1. amorphous Al-B-O-N (cation ratio Al:B = 83:17, N/(N+O) = 0.39): ML-r2SCAN with HSE06's shift (remark: a learned potential made the glass; this method failed a lab check) estimated E_g (Tauc) 4.75 eV
2. ZrHf2O5Se (space group #14): ML-r2SCAN+rVV10 estimated band gap E_g 2.02 eV
3. amorphous P–Te–Se (29 at.% P, 9 at.% Te and 62 at.% Se): ML-r2SCAN with HSE06's shift (remark: a learned potential made the glass; this method failed a lab check) estimated E_g (Tauc) 1.42 eV
4. AlPdZnLi (space group #216): ML-r²SCAN G 47.5 GPa
5. amorphous Al–As–P–Te (14 at.% Al, 12 at.% As, 18 at.% P and 56 at.% Te): ML-r2SCAN with HSE06's shift (remark: a learned potential made the glass; this method failed a lab check) estimated E_g (Tauc) 0.77 eV
6. Cu7In3ZnZr3 (space group #115), (112) facet: ML-r²SCAN vacuum work function 4.27 eV
7. SrSnO3/Bi0.5Y0.5ScO3 interface on a (001) BaSn0.25Ti0.75O3 substrate: an ML model of a dielectric-dependent hybrid+SOC (remark: this method failed a lab check) barrier height for holes going from SrSnO3 to Y0.5Bi0.5ScO3 -1.62 eV
8. Na(110)/wolframite-structured InTaO4(010): ML-r2SCAN+rVV10 with HSE06 band edges electron Schottky barrier 1.27 eV
9. amorphous Zr86Cr14 oxide: ML-r²SCAN (remark: a learned potential made the glass) static dielectric constant ε_0 22.6
10. BiMn2 (space group #140): ML-r²SCAN resistivity ρ at 300 K 75 μΩ-cm
11. Sr5Co6Ag2P4Au (space group #5), (001) facet: an ML model of the study of adsorption in HSE06 (starting from r2SCAN's structures) HSE06 adsorption energy of H -0.46 eV
12. 1L TiS3 in contact with RuAl(110): ML-r2SCAN+rVV10 rigid work of separation 3.17 J/m^2
13. Cu3TaS4(110) on a rhombohedral GeTe(11-20) substrate: ML-r2SCAN+rVV10 with HSE06 band edges barrier height for holes going from Cu3TaS4 to GeTe -0.93 eV
14. β-SiB3, (110) facet, from the bulk band edges: ML-r²SCAN ionization energy 5.05 eV
15. amorphous ZrYLaOx (Zr:Y:La = 56:31:13): ML-r2SCAN+rVV10 (remark: a learned potential made the glass) formation energy E_f -3.75 eV per atom
16. BaTi0.75Sn0.25O3/Sr0.5Ba0.5TiO3 interface on a (001) Sr0.5Pb0.5HfO3 substrate: an ML model of a dielectric-dependent hybrid+SOC (remark: this method failed a lab check) barrier height for holes going from BaSn0.25Ti0.75O3 to Ba0.5Sr0.5TiO3 -0.28 eV